Estimates, from a fitted model

Table. ML-estimated band gap [eV].
Cs4Hf2Ag4Sb2S11 2.12
Ho0.5Eu0.5VO4 3.21
K3WBrO4 4.90
Bi2Si0.09Ge0.91O5 3.39
Bi3S2NO11 3.61
Cu8SiO6 2.09
Rb2CdSn3S8 2.44
Tl2Mo3I4O20 2.89
CsZr0.79W1.21O6 3.68
Y2NiGeO6 3.69
K4Hf3S14 2.61
O0.44Te0.56 1.82
Cs2Ca3C3O9F2 6.62
BaYb2HgO5 3.47
AsGeCu 0.93
Mg0.95Zn0.05P2 2.07